Machine-learning estimates (not first-principles results):

[ML-r2SCAN+rVV10 with HSE06 band edges] BaAg5(10-10) (P6/mmm) contact on WSe2(0001) (P6_3/mmc) (remark: this method failed a lab check): Ec − EF at the interface = 0.41 eV
[ML-r2SCAN+rVV10 with HSE06 band edges] Mo2N(001) (I4_1/amd) contact on BaSiO3(001) (P2_12_12_1) (remark: this method failed a lab check): Ec − EF at the interface = 1.31 eV
[ML-r2SCAN+rVV10 with HSE06 band edges] Gd2BiO2(101) (I4/mmm) contact on NdCuS2(110) (P2_1/c) (remark: this method failed a lab check; 4f levels left out): Ec − EF at the interface = 0.58 eV
[ML-r2SCAN+rVV10 with HSE06 band edges] NiAl(110) (Pm-3m) contact on Xe(110) (Fm-3m) (remark: this method failed a lab check): Ec − EF at the interface = 3.61 eV
[ML-r2SCAN+rVV10 with HSE06 band edges] I4/mmm Y2BiO2(001) on R-3m B6As(10-11), fit 2 (remark: this method failed a lab check): Ec − EF at the interface = 1.49 eV
[ML-r2SCAN+rVV10 with HSE06 band edges] P63/mmc PtSb(10-10) on I-42d SiO2(101) (remark: this method failed a lab check): Ec − EF at the interface = 3.51 eV
[ML-r2SCAN+rVV10 with HSE06 band edges] Fddd TiSi2(001) on P63mc InN(10-10) (remark: this method failed a lab check): Ec − EF at the interface = -0.79 eV
[ML-r2SCAN+rVV10 with HSE06 band edges] ScNi2(100) (Fd-3m) contact on GeO2(100) (P4_2/mnm) (remark: this method failed a lab check): Ec − EF at the interface = -0.14 eV
[ML-r2SCAN+rVV10 with HSE06 band edges] Fm-3m ZrC(100) on F-43m AlP(110) (remark: this method failed a lab check): Ec − EF at the interface = 0.76 eV
[ML-r2SCAN+rVV10 with HSE06 band edges] Zr(10-10) (P6_3/mmc) contact on BaS(100) (Fm-3m), lattice match 2 (remark: this method failed a lab check): Ec − EF at the interface = 0.16 eV
[ML-r2SCAN+rVV10 with HSE06 band edges] MoSi2(101) (I4/mmm) contact on Y2SiO5(20-1) (C2/c) (remark: this method failed a lab check): Ec − EF at the interface = 2.25 eV
[ML-r2SCAN+rVV10 with HSE06 band edges] HoHg(110) (Pm-3m) contact on HfO2(011) (Pbca) (remark: this method failed a lab check; 4f levels left out): Ec − EF at the interface = 1.08 eV
[ML-r2SCAN+rVV10 with HSE06 band edges] P63/mmc NbSe2(0001) on F-43m ZnSe(110) (remark: this method failed a lab check): Ec − EF at the interface = 1.79 eV
[ML-r2SCAN+rVV10 with HSE06 band edges] VNi3(001) (I4/mmm) contact on Mg2Sn(110) (Fm-3m) (remark: this method failed a lab check): Ec − EF at the interface = 0.04 eV
[ML-r2SCAN+rVV10 with HSE06 band edges] TaB2(10-12) (P6/mmm) contact on CeO2(110) (Fm-3m) (remark: this method failed a lab check): Ec − EF at the interface = 0.72 eV
[ML-r2SCAN+rVV10 with HSE06 band edges] Pmmn TaNi3(010) on P42/mmc PtS(101) (remark: this method failed a lab check): Ec − EF at the interface = 0.75 eV
[ML-r2SCAN+rVV10 with HSE06 band edges] NbP(001) (I4_1md) contact on CdS(100) (F-43m), lattice match 2 (remark: this method failed a lab check): Ec − EF at the interface = 0.49 eV
[ML-r2SCAN+rVV10 with HSE06 band edges] Pm-3m ScRh3(111) on Fm-3m KBr(100) (remark: this method failed a lab check): Ec − EF at the interface = 1.43 eV
[ML-r2SCAN+rVV10 with HSE06 band edges] Fe(100) (Im-3m) contact on SnO(001) (P4/nmm) (remark: this method failed a lab check): Ec − EF at the interface = -0.07 eV
[ML-r2SCAN+rVV10 with HSE06 band edges] NbRh3(110) (Pm-3m) contact on GaAs(110) (F-43m) (remark: this method failed a lab check): Ec − EF at the interface = 0.82 eV
[ML-r2SCAN+rVV10 with HSE06 band edges] CuAl(11-2) (C2/m) contact on Ba2TiO4(10-1) (P2_1/c) (remark: this method failed a lab check): Ec − EF at the interface = 1.66 eV
[ML-r2SCAN+rVV10 with HSE06 band edges] Nb5N6(0001) (P6_3/mcm) contact on LiI(100) (Fm-3m) (remark: this method failed a lab check): Ec − EF at the interface = 1.74 eV
[ML-r2SCAN+rVV10 with HSE06 band edges] Ta(110) (Im-3m) contact on GaAs(110) (F-43m) (remark: this method failed a lab check): Ec − EF at the interface = 0.46 eV
[ML-r2SCAN+rVV10 with HSE06 band edges] Fm-3m YSb(100) on P-3m1 SrMg2N2(0001) (remark: this method failed a lab check): Ec − EF at the interface = 1.74 eV